Estimates from a network trained on simulations for known or invented materials

ML-r²SCAN gives EuSe3 [Pmmn] an ε″ (interband, 3 eV) of 3.2.

ML-r²SCAN predicts that tetragonal lanthanum germanide LaGe4 [I4/mmm, tetragonal] has an ε″ (interband, 3 eV) of 19.

ML-r²SCAN gives cubic Al2ZnIn3Co2Cu [F-43m, cubic] an ε″ (interband, 3 eV) of 19.

ML-r²SCAN gives tetragonal intermetallic LaGa4 [I4/mmm, tetragonal] an ε″ (interband, 3 eV) of 20.

ML-r²SCAN gives tetragonal Te12Sn3As [P4/mmm, tetragonal] an ε″ (interband, 3 eV) of 8.

ML-r²SCAN gives monoclinic hafnium niobium nitride Hf2NbN3 [Pm, monoclinic] an ε″ (interband, 3 eV) of 7.1.

ML-r²SCAN predicts that hexagonal scandium niobium sulfide ScNb4S8 [P6_3/mmc, hexagonal] has an ε″ (interband, 3 eV) of 10.

ML-r²SCAN gives TiTa2NbC4 [P2/m] an ε″ (interband, 3 eV) of 9.